Estimated by a model fitted to DFT

Task: estimate the ML-predicted r2SCAN+rVV10 result for P-6m2 WC(10-11) on P21/c LaTaO4(100) (remark: this method failed a lab check: work of separation).
Answer: separation work 2.35 J/m2